Estimates from a network trained on simulations for real and hypothetical materials

Calculations on a dilute Cu solute in Mo (Im-3m) with ML-r2SCAN yield an enthalpy of solution from the pure element of 1.12 eV. With ML-r2SCAN, we obtain for ScNi2In5 (Immm) a formation energy from the elements of -0.23 eV atom⁻¹. Calculations on a TiN(100) contact to single-layer GaTe with ML-r2SCAN+rVV10 yield an unrelaxed work of adhesion of 0.53 J m⁻². Calculations on Sr4CuAs2H6O13 (Pca21) with ML-HSE06 yield a high-frequency relative permittivity of 2.83.